CaMgNiH4 (No. 198) by ML-r2SCAN shifted to the HSE06 gap → optical absorption coefficient for vertical transitions at a wavelength of 589 nm 0.0 per μm
Tb2Hf2O5S2 (No. 139) by ML-r2SCAN shifted to the HSE06 gap → optical absorption coefficient for vertical transitions at a wavelength of 589 nm 0.0 per μm
BaAg2MgAs2O8 (P-1) by ML-r2SCAN shifted to the HSE06 gap → optical absorption coefficient for vertical transitions at a wavelength of 589 nm 0.0 per μm
BaTiV2O8 (C2/m) by ML-r2SCAN+U shifted to the HSE06 gap → optical absorption coefficient for vertical transitions at a wavelength of 589 nm 0.0 per μm
CeAg5Bi3B2O12 (No. 166) by ML-r2SCAN shifted to the HSE06 gap → optical absorption coefficient for vertical transitions at a wavelength of 589 nm 0.0 per μm
Cu2HgGeSeS3 (No. 8) by ML-r2SCAN shifted to the HSE06 gap → optical absorption coefficient for vertical transitions at a wavelength of 589 nm 11.9 per μm
Bi3BTe6 (No. 97) by ML-r2SCAN shifted to the HSE06 gap with spin–orbit coupling → optical absorption coefficient for vertical transitions at a wavelength of 589 nm 64.4 per μm
Lu2MoO6 (No. 13) by ML-r2SCAN shifted to the HSE06 gap → optical absorption coefficient for vertical transitions at a wavelength of 589 nm 0.0 per μm
CsIn3Rh4F22 (No. 148) by ML-r2SCAN shifted to the HSE06 gap → optical absorption coefficient for vertical transitions at a wavelength of 589 nm 0.0 per μm
Th(CH3)I (P21/m) by ML-r2SCAN+rVV10 shifted to the HSE06 gap → optical absorption coefficient for vertical transitions at a wavelength of 589 nm 0.0 per μm
Ba6NdY3O12 (No. 42) by ML-r2SCAN shifted to the HSE06 gap → optical absorption coefficient for vertical transitions at a wavelength of 589 nm 0.0 per μm
Rb2Ce(BO3)2 (No. 166) by ML-r2SCAN shifted to the HSE06 gap → optical absorption coefficient for vertical transitions at a wavelength of 589 nm 0.0 per μm
Li2SrCeF8 (No. 82) by ML-r2SCAN shifted to the HSE06 gap → optical absorption coefficient for vertical transitions at a wavelength of 589 nm 0.0 per μm
Cr3(HoO4)2(O2)4 (No. 12) by ML-r2SCAN+U shifted to the HSE06 gap → optical absorption coefficient for vertical transitions at a wavelength of 589 nm 0.0 per μm
Ba3SiAs4 (No. 62) by ML-r2SCAN+rVV10 shifted to the HSE06 gap → optical absorption coefficient for vertical transitions at a wavelength of 589 nm 22.8 per μm
CuAl21S32 (No. 115) by ML-r2SCAN+rVV10 shifted to the HSE06 gap → optical absorption coefficient for vertical transitions at a wavelength of 589 nm 0.0 per μm
SrZr(GaO3)2 (No. 148) by ML-r2SCAN shifted to the HSE06 gap → optical absorption coefficient for vertical transitions at a wavelength of 589 nm 0.0 per μm
Pb5O6 (C2/m) by ML-r2SCAN+U shifted to the HSE06 gap → optical absorption coefficient for vertical transitions at a wavelength of 589 nm 1.5 per μm
K2ZrSc3InAg4Se11 (No. 2) by ML-r2SCAN shifted to the HSE06 gap → optical absorption coefficient for vertical transitions at a wavelength of 589 nm 3.2 per μm
Te3H2S4O19 (No. 9) by ML-r2SCAN+rVV10 shifted to the HSE06 gap → optical absorption coefficient for vertical transitions at a wavelength of 589 nm 0.0 per μm
LiTl2Fe3F12 (No. 166) by ML-r2SCAN shifted to the HSE06 gap → optical absorption coefficient for vertical transitions at a wavelength of 589 nm 0.0 per μm
TlIn2GaF6 (No. 148) by ML-r2SCAN shifted to the HSE06 gap → optical absorption coefficient for vertical transitions at a wavelength of 589 nm 0.0 per μm
CsLi2Cu3P2 (R-3m) by ML-r2SCAN shifted to the HSE06 gap → optical absorption coefficient for vertical transitions at a wavelength of 589 nm 17.0 per μm
GaAlS2 (No. 15) by ML-r2SCAN+rVV10 shifted to the HSE06 gap → optical absorption coefficient for vertical transitions at a wavelength of 589 nm 0.0 per μm
Cs5K3B2AsP4 (No. 12) by ML-r2SCAN+rVV10 shifted to the HSE06 gap → optical absorption coefficient for vertical transitions at a wavelength of 589 nm 3.1 per μm
HfZrFe2Ru2Si2 (P312) by ML-r2SCAN shifted to the HSE06 gap with spin–orbit coupling → optical absorption coefficient for vertical transitions at a wavelength of 589 nm 33.7 per μm
Sr2GdSbO6 (No. 14) by ML-r2SCAN shifted to the HSE06 gap → optical absorption coefficient for vertical transitions at a wavelength of 589 nm 0.0 per μm
Sn2GeF6 (No. 2) by ML-r2SCAN shifted to the HSE06 gap → optical absorption coefficient for vertical transitions at a wavelength of 589 nm 0.0 per μm
LiMn3(SrSeO3)6(SeO3)2 (No. 148) by ML-r2SCAN+U shifted to the HSE06 gap → optical absorption coefficient for vertical transitions at a wavelength of 589 nm 0.0 per μm
Cs4Te6RuPtO24 (No. 19) by ML-r2SCAN shifted to the HSE06 gap → optical absorption coefficient for vertical transitions at a wavelength of 589 nm 0.1 per μm
RbGa3As6O20 (No. 20) by ML-r2SCAN shifted to the HSE06 gap → optical absorption coefficient for vertical transitions at a wavelength of 589 nm 0.0 per μm
Y4V2Ge2BSe13 (No. 146) by ML-r2SCAN shifted to the HSE06 gap → optical absorption coefficient for vertical transitions at a wavelength of 589 nm 9.4 per μm